compound	space group	method	index of refraction
rhombohedral MgCaS2	R-3m	ML-HSEsol, of the electrons alone, at long wavelengths	2.18
monoclinic ordered Zn0.5Mg0.5O	C2/m	ML-HSE06	1.84